Estimates from a network trained on simulations:

Imm2 SrSi6N8(110) on F-43m AlP(110)
functional: ML-r2SCAN+rVV10 with HSE06 band edges
valence-band offset (SrSi<sub>6</sub>N<sub>8</sub> minus AlP): -0.86 eV

P-3m1 La2O3(01-11) on I-42m Zr3GeO8(001)
functional: ML-r2SCAN+rVV10 with HSE06 band edges
valence-band offset (La<sub>2</sub>O<sub>3</sub> minus Zr<sub>3</sub>GeO<sub>8</sub>): 1.05 eV